formula; symmetry; theory; estimated band gap [eV]
orthorhombic Ca3In2As4; Pnnm, No. 58; ML-DD-r2SCANH; 1.13